Surrogate-model predictions

ML-estimated r2SCAN+rVV10 predicts that Fe(110) on Y2Si2O7(111) (thortveitite structure) (remark: this method failed a lab check: a work of adhesion's change between two substrates) has an ideal work of separation of 1.1 J/m^2. ML-estimated r2SCAN+rVV10 gives cubic LaSe (100) deposited on hexagonal Re (10-11) an ideal work of separation of 2.16 J/m^2. ML-estimated r2SCAN+rVV10 gives Zn(0001) on NiSi2(111) (fluorite structure) (remark: this method has passed no lab check, and failed one on pairs that react) an ideal work of separation of 1.65 J/m^2. ML-estimated r2SCAN+rVV10 gives cubic BN (110) deposited on trigonal Te (10-10) an ideal work of separation of 0.32 J/m^2. ML-estimated r2SCAN+rVV10 gives tetragonal K2MgH4 (001) deposited on orthorhombic BaNb2O6 (001) an ideal work of separation of 1.09 J/m^2. ML-estimated r2SCAN+rVV10 predicts that the Ni (001)–YTaO4 (010) (M′-fergusonite structure) interface (remark: this method failed a lab check: a work of adhesion's change between two substrates) has an ideal work of separation of 1.14 J/m^2. ML-estimated r2SCAN+rVV10 gives hexagonal Nb4AlC3 (0001) deposited on monoclinic YTaO4 (001) (remark: this method failed a lab check: work of separation) an ideal work of separation of 2.01 J/m^2. ML-estimated r2SCAN+rVV10 gives cubic TiRe (100) deposited on cubic Pb (110) an ideal work of separation of 2.67 J/m^2. ML-estimated r2SCAN+rVV10 gives orthorhombic PtSi (101) deposited on cubic Co2FeAl (111) an ideal work of separation of 4.47 J/m^2. ML-estimated r2SCAN+rVV10 predicts that cubic K2S (111) deposited on rhombohedral Ga2O3 (0001) has an ideal work of separation of 1.5 J/m^2. ML-estimated r2SCAN+rVV10 gives rhombohedral Sr3V2O8 (0001) deposited on monoclinic ScAl3N4 (010) [wurtzite (11-20)] an ideal work of separation of 1.25 J/m^2. ML-estimated r2SCAN+rVV10 predicts that cubic Ta (110) deposited on W (100) [Pm-3n] has an ideal work of separation of 5.67 J/m^2. ML-estimated r2SCAN+rVV10 gives orthorhombic AuSn4 (010) deposited on cubic KCl (110) (remark: this method failed a lab check: work of separation) an ideal work of separation of 0.28 J/m^2. ML-estimated r2SCAN+rVV10 predicts that R-3m RbTmO2(0001) on R-3m LiRhO2(0001) has an ideal work of separation of 0.88 J/m^2. ML-estimated r2SCAN+rVV10 predicts that hexagonal Ti3Al (10-10) deposited on orthorhombic MoP2 (111) has an ideal work of separation of 3.84 J/m^2. ML-estimated r2SCAN+rVV10 gives trigonal PdTe2 (0001) deposited on rhombohedral Ge4As2Te7 (0001) (remark: this method failed a lab check: work of separation) an ideal work of separation of 0.5 J/m^2. ML-estimated r2SCAN+rVV10 gives tetragonal Ba2ZrO4 (001) deposited on tetragonal PbTiO3 (100) an ideal work of separation of 1.23 J/m^2. ML-estimated r2SCAN+rVV10 gives orthorhombic Rh2S3 (010) deposited on orthorhombic LaYO3 (001) an ideal work of separation of 1.55 J/m^2. ML-estimated r2SCAN+rVV10 predicts that cubic NbN (100) deposited on trigonal Ni2In3 (0001) has an ideal work of separation of 1.41 J/m^2. ML-estimated r2SCAN+rVV10 predicts that cubic NbN (100) deposited on tetragonal PrOBr (001) (remark: this method failed a lab check: work of separation) has an ideal work of separation of 0.42 J/m^2. ML-estimated r2SCAN+rVV10 gives P-4m2 InGaAs2(100) [zincblende (110)] on R-3m Ba2NF(10-14) an ideal work of separation of 0.9 J/m^2. ML-estimated r2SCAN+rVV10 gives rhombohedral KNdS2 (0001) deposited on cubic ZrO2 (111) an ideal work of separation of 0.24 J/m^2. ML-estimated r2SCAN+rVV10 gives P21/m HfTe3(001) on P-42m AgIn5Se8(001) (remark: this method failed a lab check: work of separation) an ideal work of separation of 0.29 J/m^2. ML-estimated r2SCAN+rVV10 predicts that cubic ScRh3 (111) deposited on orthorhombic RuSb2 (101) (remark: this method failed a lab check: work of separation) has an ideal work of separation of 3.06 J/m^2. ML-estimated r2SCAN+rVV10 gives Fm-3m Au(100) on P4/nmm NdSF(001) (remark: this method failed a lab check: work of separation) an ideal work of separation of 0.96 J/m^2. ML-estimated r2SCAN+rVV10 predicts that cubic ThRh3 (100) deposited on tetragonal In (101) has an ideal work of separation of 3.82 J/m^2. ML-estimated r2SCAN+rVV10 gives P63/mmc Co(10-10) on F-43m BN(100) (remark: this method failed a lab check: work of separation) an ideal work of separation of 3.09 J/m^2. ML-estimated r2SCAN+rVV10 predicts that tetragonal CoF2 (100) deposited on cubic KBr (110) has an ideal work of separation of 0.66 J/m^2. ML-estimated r2SCAN+rVV10 predicts that cubic ThRh3 (110) deposited on tetragonal Nb3B2 (111) has an ideal work of separation of 5.2 J/m^2. ML-estimated r2SCAN+rVV10 predicts that the Al (111)–TiSi2 (111) (C54 structure) interface (remark: this method has passed no lab check, and failed one on pairs that react) has an ideal work of separation of 1.75 J/m^2. ML-estimated r2SCAN+rVV10 gives hexagonal Cr2AlC (0001) deposited on cubic PaAs (100) an ideal work of separation of 3.63 J/m^2. ML-estimated r2SCAN+rVV10 gives P4/mmm NbRu(110) on Pnma Fe3C(110) an ideal work of separation of 4.38 J/m^2.